Machine-learning estimates, not calculations

Calculations on a complex of N at a Si site and a Be_i interstitial in silicon with surrogate HSE06 yield an equilibrium binding energy at the conduction band's bottom of 1.66 eV.
With ML-HSE06, we obtain for the Cd_B substitutional defect next to Zn at a site normally held by B in hexagonal BN a reaction energy gain for Cd_B(0) + Zn_B(0) → Cd_B–Zn_B(0) of 0.81 eV.
Calculations on Ga occupying one Si site and Zn substituting for Si on neighbouring sites in SiGe, ordered as zinc blende (the real alloy is random) with surrogate HSE06 (remark: shallow levels aren't counted) yield an energy of the -1/-2 transition below the conduction band bottom of 0.74 eV.
With surrogate HSE06, we obtain for a nearest-neighbor pair of a Ti atom occupying a Sn site and Ta in place of one Sn atom in cassiterite (SnO2) (remark: shallow levels aren't counted) a +2/+1 thermodynamic level (from VBM) of 0.08 eV.